Estimates, from a fitted model

# ML-estimated total thermal conductivity [W/(m K)]
hexagonal SrO₀.₉₈S₀.₀₂ [P6₃mc, #186]: 6.5
SrBaSiO₄: 1.87
RbAlGeS4: 1.35
CsTlO₂: 1.71
Gd₃GaS₆: 1.40
MgCoAu: 24.7
Yb₃Ga₅N₁₂: 9.6
GdCo₂N₂: 14.5